Surrogate-model predictions

Formula	Theory	Remark	Work of separation per unit area [J/m^2]
CuMnAs(100)/Bi₂O₂Se(101)	estimated r2SCAN+rVV10	this method failed a lab check: work of separation	1.1
Fm-3m Pd(100) on Fm-3m Th(111)	estimated r2SCAN+rVV10	-	4.8
Pt₂Si₃(0001)/NbSe₂(0001)	estimated r2SCAN+rVV10	-	1.1
Cu₃Au(110)/SrTiO₃(110)	estimated r2SCAN+rVV10	this method failed a lab check: work of separation	1.3
CaI₂(0001)/Li₂Te(111)	estimated r2SCAN+rVV10	-	0.2
Bi(0001)/Nd₂O₂Se(0001)	estimated r2SCAN+rVV10	this method failed a lab check: work of separation	0.4